ML-r2SCAN gives Be2SiTe4 (#82) an electronic contribution to the dielectric constant from r2SCAN of 8.4. ML-r2SCAN+U gives a neutral O vacancy in Rb2LiVO4 (F-43m) (O-rich) a defect formation enthalpy ΔHf of 5.62 eV.